In0.4375Ga0.5625As0.0625P0.9375/AlP0.75Sb0.25 on GaAs(001) by ML-HSE06 with spin–orbit coupling (remark: this method failed a lab check) => barrier height for holes going from the first layer to the second layer -0.11 eV
InAs/ZnSe0.5Te0.5 heterojunction, coherently strained to (001)-oriented Zn0.625Cd0.375Se by ML-HSE06 with spin–orbit coupling (remark: this method failed a lab check) => barrier height for holes going from the first layer to the second layer 0.52 eV
InAs/In0.375Al0.625As on InAs0.5P0.5(001) by ML-HSE06 with spin–orbit coupling (remark: this method failed a lab check) => barrier height for holes going from the first layer to the second layer 0.26 eV
ZnSe/GaAs0.8125P0.1875 heterojunction, coherently strained to (001)-oriented GaAs by ML-HSE06 with spin–orbit coupling (remark: this method failed a lab check) => barrier height for holes going from the first layer to the second layer -0.84 eV
Si0.75Ge0.25/Si0.5Ge0.5 heterojunction, coherently strained to (001)-oriented GaAs by ML-HSE06 with spin–orbit coupling (remark: this method failed a lab check) => barrier height for holes going from the first layer to the second layer -0.13 eV
AlAs/Si0.0625Ge0.9375 heterojunction, coherently strained to (001)-oriented GaAs by ML-HSE06 with spin–orbit coupling (remark: this method failed a lab check) => barrier height for holes going from the first layer to the second layer -1.20 eV
In0.3125Ga0.6875As0.25P0.75/In0.6875Al0.3125P on GaAs0.125P0.875(001) by ML-HSE06 with spin–orbit coupling (remark: this method failed a lab check) => barrier height for holes going from the first layer to the second layer 0.22 eV
In0.1875Al0.8125As0.5P0.5/AlAs heterojunction, coherently strained to (001)-oriented InP by ML-HSE06 with spin–orbit coupling (remark: this method failed a lab check) => barrier height for holes going from the first layer to the second layer -0.06 eV
In0.0625Al0.625Ga0.3125Sb/In0.5Al0.5As on CdS0.375Se0.625(001) by ML-HSE06 with spin–orbit coupling (remark: this method failed a lab check) => barrier height for holes going from the first layer to the second layer 0.74 eV
In0.4375Ga0.5625As/In0.5Ga0.5As0.1875P0.8125 heterojunction, coherently strained to (001)-oriented GaAs0.8125P0.1875 by ML-HSE06 with spin–orbit coupling (remark: this method failed a lab check) => barrier height for holes going from the first layer to the second layer 0.50 eV
GaP/In0.125Al0.625Ga0.25P heterojunction, coherently strained to (110)-oriented Zn0.8125Cd0.1875S by ML-HSE06 with spin–orbit coupling (remark: this method failed a lab check) => barrier height for holes going from the first layer to the second layer 0.32 eV
GaAs0.625Sb0.375/In0.5625Al0.4375As on GaSb(001) by ML-HSE06 with spin–orbit coupling (remark: this method failed a lab check) => barrier height for holes going from the first layer to the second layer 0.56 eV
Al0.375Ga0.625As/Si0.4375Ge0.5625 heterojunction, coherently strained to (001)-oriented Si0.6875Ge0.3125 by ML-HSE06 with spin–orbit coupling (remark: this method failed a lab check) => barrier height for holes going from the first layer to the second layer -0.31 eV
Ge/Si0.8125Ge0.1875 heterojunction, coherently strained to (001)-oriented Si0.5625Ge0.4375 by ML-HSE06 with spin–orbit coupling (remark: this method failed a lab check) => barrier height for holes going from the first layer to the second layer 0.74 eV
Zn0.5Mg0.5Se0.75Te0.25/In0.0625Ga0.9375As0.6875Sb0.3125 on GaAs(001) by ML-HSE06 with spin–orbit coupling (remark: this method failed a lab check) => barrier height for holes going from the first layer to the second layer -1.24 eV
In0.0625Al0.1875Ga0.75As/ZnTe heterojunction, coherently strained to (110)-oriented Ge by ML-HSE06 with spin–orbit coupling (remark: this method failed a lab check) => barrier height for holes going from the first layer to the second layer -0.40 eV
In0.5Al0.5As0.4375P0.5625/Hg0.375Cd0.625S0.875Te0.125 heterojunction, coherently strained to (001)-oriented InP by ML-HSE06 with spin–orbit coupling (remark: this method failed a lab check) => barrier height for holes going from the first layer to the second layer 0.27 eV
Si0.8125Ge0.15625Sn0.03125/Si0.78125Ge0.21875 heterojunction, coherently strained to (001)-oriented GaAs by ML-HSE06 with spin–orbit coupling (remark: this method failed a lab check) => barrier height for holes going from the first layer to the second layer 0.01 eV
In0.8125Al0.1875As0.5P0.5/In0.5Ga0.5P heterojunction, coherently strained to (001)-oriented GaAs by ML-HSE06 with spin–orbit coupling (remark: this method failed a lab check) => barrier height for holes going from the first layer to the second layer 0.37 eV
InAs/In0.375Al0.3125Ga0.3125As heterojunction, coherently strained to (001)-oriented InP by ML-HSE06 with spin–orbit coupling (remark: this method failed a lab check) => barrier height for holes going from the first layer to the second layer 0.26 eV
In0.8125Al0.125Ga0.0625As/Al0.625Ga0.375As0.625P0.375 heterojunction, coherently strained to (001)-oriented GaAs by ML-HSE06 with spin–orbit coupling (remark: this method failed a lab check) => barrier height for holes going from the first layer to the second layer 0.66 eV
Zn0.375Cd0.625Se/Al0.1875Ga0.8125As0.625Sb0.375 on InP(001) by ML-HSE06 with spin–orbit coupling (remark: this method failed a lab check) => barrier height for holes going from the first layer to the second layer -1.12 eV
InAs/In0.1875Ga0.8125Sb heterojunction, coherently strained to (110)-oriented InAs by ML-HSE06 with spin–orbit coupling (remark: this method failed a lab check) => barrier height for holes going from the first layer to the second layer -0.72 eV
Zn0.5625Mg0.4375S0.5Se0.5/Si0.0625Ge0.9375 heterojunction, coherently strained to (001)-oriented Si0.75Ge0.25 by ML-HSE06 with spin–orbit coupling (remark: this method failed a lab check) => barrier height for holes going from the first layer to the second layer -2.11 eV
Ge/AlAs0.375P0.625 heterojunction, coherently strained to (001)-oriented In0.25Ga0.75As by ML-HSE06 with spin–orbit coupling (remark: this method failed a lab check) => barrier height for holes going from the first layer to the second layer 1.31 eV
AlSb/In0.375Al0.625As heterojunction, coherently strained to (110)-oriented CdSe0.8125Te0.1875 by ML-HSE06 with spin–orbit coupling (remark: this method failed a lab check) => barrier height for holes going from the first layer to the second layer 0.33 eV
Al0.9375Ga0.0625Sb/In0.125Al0.5Ga0.375Sb heterojunction, coherently strained to (001)-oriented In0.0625Ga0.9375Sb by ML-HSE06 with spin–orbit coupling (remark: this method failed a lab check) => barrier height for holes going from the first layer to the second layer -0.24 eV
GaAs/Al0.75Ga0.25As heterojunction, coherently strained to (001)-oriented AlAs0.8125Sb0.1875 by ML-HSE06 with spin–orbit coupling (remark: this method failed a lab check) => barrier height for holes going from the first layer to the second layer 0.45 eV
In0.3125Al0.6875As0.75P0.25/Ge0.9375Sn0.0625 heterojunction, coherently strained to (001)-oriented GaAs by ML-HSE06 with spin–orbit coupling (remark: this method failed a lab check) => barrier height for holes going from the first layer to the second layer -1.11 eV
Al0.875Ga0.125As0.0625Sb0.9375/InAs0.8125Sb0.1875 on GaSb(110) by ML-HSE06 with spin–orbit coupling (remark: this method failed a lab check) => barrier height for holes going from the first layer to the second layer 0.01 eV
In0.9375Ga0.0625As/In0.6875Al0.3125As0.625P0.375 heterojunction, coherently strained to (001)-oriented InAs0.625P0.375 by ML-HSE06 with spin–orbit coupling (remark: this method failed a lab check) => barrier height for holes going from the first layer to the second layer 0.23 eV
Al0.125Ga0.875Sb/In0.6875Al0.3125As0.6875Sb0.3125 heterojunction, coherently strained to (001)-oriented InAs by ML-HSE06 with spin–orbit coupling (remark: this method failed a lab check) => barrier height for holes going from the first layer to the second layer 0.41 eV